Machine-learned estimates follow: all values approximate what the named method would give, and none is a calculation or measurement. Some random noise has been added.

Checked the ML-estimated r2SCAN dopant segregation energy (best interface site relative to the semiconductor interior, negative if the interface is preferred) for a single Te atom replacing Si sitting between the HfRh film and the Si(111) surface (remark: an idealized interface) and got -1.7 eV.
If ML-estimated r2SCAN is used for Sb at a site normally held by Si placed at the VGe2-on-Si(110) interface (remark: an idealized interface), the resulting bulk-to-interface transfer energy (dopant energy at the best interface site minus that in the semiconductor) is -0.9 eV.
The ML-estimated r2SCAN prediction for the relaxed work of separation of the Cr(110)-on-HfO2(111) (baddeleyite structure) interface carrying a sheet density of 8.2e14 F atoms per cm² (remark: not checked against measurements) is 1.4 J/m2.
The short answer is that the ML-estimated HSE06 pair binding energy for the nearest-neighbour configuration of F on the O sublattice and an extra Na atom between lattice sites in GeO2 (P3121) (remark: all defects neutral) is about 0.7 eV.
Entry for Nb(110) on NbO(110) (niobium monoxide structure) with 1.0e15 atoms/cm² of O trapped beneath the film (remark: not checked against measurements): ML-estimated r2SCAN relaxed work of separation (cost per unit area of detaching the film, with the impurity on the more favourable face) = 2.1 J/m2.
For the impurity-modified work of separation of Bi(0001) on HfSi2(111) (C49 structure) with H at a dose of 9.6e14 cm^-2 trapped beneath the film (remark: not checked against measurements), ML-estimated r2SCAN yields 0.08 J/m2.
